Estimated by a model fitted to DFT

Formula  Symmetry  System  Theory  Remark  Result
InGaZnO4  P2/m  As_In-N_O complex, an ordered alloy  estimated HSE06  -  charge-conserving binding energy for As_In(+2) + N_O(-1) → As_In–N_O(+1) 1.5 eV
alpha-quartz SiO2  P3221  interstitial F atom directly beside one C atom in an interstitial position  ML-predicted HSE06  shallow levels aren't counted  transition level below conduction band (-1/-3) 1.2 eV
monoclinic HfO2  -  La on Hf's site next to Si on O's site  ML-predicted HSE06  shallow levels aren't counted  transition level for +5/+3 relative to the VBM 2.23 eV
rutile SnO2  P42/mnm  La on Sn's site next to interstitial vanadium (V, which isn't a vacancy)  ML-estimated HSE  shallow levels aren't counted  (+2/+1) double donor level above the valence band 2.41 eV
bromellite (BeO)  -  nearest-neighbor pair of an yttrium atom occupying a beryllium site and substitutional oxygen on the beryllium sublattice  estimated HSE06  shallow levels aren't counted  E(-2/-3) − E_VBM 7.61 eV
tetragonal SnO  -  vanadium in an interstitial position neighboring Sc substituting for Sn  ML-hybrid DFT (HSE06)  -  association energy (energy cost of separating the pair) for Sc_Sn^{-} + vanadium_i^{3+} ⇌ (Sc_Sn-vanadium_i)^{2+} 1.26 eV
zinc-blende InP  -  Sc on In's site next to Se on P's site  ML-estimated HSE06  -  neutral-state association energy 0.07 eV
TiN  Fm-3m  P_Ti–V_Ti pair, rock-salt  ML-predicted r2SCAN  -  kinetic barrier to long-range diffusion 3.7 eV
β-Si3N4  -  La on Si's site next to a vacancy of N  ML-predicted HSE06  shallow levels aren't counted  transition level above valence band (+2/0) 1.34 eV
zinc-blende Si0.5Ge0.5  -  interstitial vanadium atom paired with an As-on-Si substitution, an ordered alloy  ML-HSE06  -  binding energy for As(Si)^{+} + vanadium(i)^{0} + e⁻ ⇌ (As(Si)-vanadium(i))^{0} (energy cost of separating the pair) 0.45 eV
tetragonal SrTiO3  I4/mcm  complex of Ga substituting for Ti and a Li atom occupying a Ti site  surrogate HSE06  -  binding energy (positive if they attract) (Ga_Ti(+1) + Li_Ti(-1) → Ga_Ti–Li_Ti(0)) 0.62 eV
HfZrO4  Pc  Y on the Hf sublattice next to substitutional K on the Zr site, an ordered alloy  ML-estimated HSE06  -  binding energy of the pair in charge state -2 0.03 eV
YOF  R-3m  interstitial Zr diffusion, rhombohedral, charge +4  ML-r2SCAN  -  activation energy for migration 2.15 eV
Si  Fd-3m  Se migration by the vacancy mechanism, diamond-cubic, on Si's site, paired with a vacancy of Si, charge -1  surrogate r2SCAN  -  migration barrier 1.68 eV
Ge  -  0 state of Ni_Ge bound to a nearest-neighbour Ge vacancy, diamond-cubic  surrogate r2SCAN  -  kinetic barrier to long-range diffusion 0.98 eV
In0.5Ga0.5As, with In and Ga in alternate (001) planes (the real alloy is mostly random)  -  F_As-V_As pair in the +1 charge state  surrogate HSE06  -  activation energy for migration 2.45 eV